At the ML-DFT (r2SCAN) level, FrPrP4O12 (No. 74) shows a C33 of 86 GPa.